Neither calculated nor measured, every value below is a machine-learned model's estimate of what the named method would find. Some random noise has been added.

For the solute segregation energy (energy with the dopant at its preferred interface site less that with it in the semiconductor) for tellurium at a site normally held by Si at the interface of HfOs on Si (110) (remark: an idealized interface), the ML-estimated r2SCAN value is -1.42 eV.
The ML-estimated r2SCAN result for the interfacial segregation energy of interstitial zinc at the interface of Si (111) with an overlayer of TiNi₂Ga (remark: an idealized interface) is -1.2 eV.
When Cr (110) deposited over 7.9 atoms/nm² of boron on ZrN (110) (rock salt type) (remark: this method has passed no lab check, and failed one on pairs that react) is treated with ML-estimated r2SCAN+rVV10, the interfacial work of separation (both surfaces relaxed, impurity retained by the one that binds it more strongly) is 4.3 J/m^2.
The ML-estimated r2SCAN number for the relaxed work of separation (cost per unit area of detaching the film, with the impurity on the more favourable face) of Au (111) in contact with O-terminated PdCoO₂ (0001) (delafossite type) across an interface containing 6.3 atoms/nm² of fluorine (remark: not checked against measurements) is 0.2 J/m^2.
